A fitted model's guesses for possibly hypothetical materials:

ML-r2SCAN run on BeScInSe4 (beryllium scandium indium selenide) [Imma, #74] finished: bulk modulus = 67 GPa
ML-r²SCAN+rVV10 run on GeSiTe glass (atomic ratio Ge:Si:Te = 13:32:55) (remark: a learned potential made the glass) finished: elastic modulus = 23.6 GPa
ML-HSE06 run on Ba3AsN [Pm-3m] finished: predicted band-gap energy = 0.67 eV
ML-r2SCAN run on In deposited on F-terminated diamond(110) finished: energy per unit interface area = -4.42 J m⁻²